Surrogate-model predictions

Task: estimate the surrogate HSE06 result for rhenium migration by the interstitial mechanism in InGaAs2 (P-4m2) (ordered zinc-blende, charge +3).
Answer: migration energy 1.22 eV

Q: What does ML-predicted HSE06 give for Cr migration by the interstitial mechanism in GeO2 (P3121) (α-quartz, charge 0)?
A: The kinetic barrier to long-range diffusion is 1.07 eV.